* amorphous Hf0.8Ti0.2O1.71N0.19–single-layer MoSe2 interface: ML-r2SCAN with hybrid band edges (remark: a learned potential made the glass; this method failed a lab check) electron barrier 1.2 eV
* orthorhombic BeCdSe2 (Pna2_1), at T = 300 K: ML-r²SCAN isotopically pure lattice thermal conductivity 7 W/(m K)
* P63/mmc BN(0001) on P63/mmc LaSeF(10-12), fit 2: ML-r2SCAN+rVV10 with HSE06 band edges valence offset (film less substrate) -1.7 eV
* monoclinic AsSbS3 (C2), vacancy-mediated As self-diffusion, ion charge: 3, path: the easiest: ML-r2SCAN+rVV10 on a learned potential's paths migration barrier 0.9 eV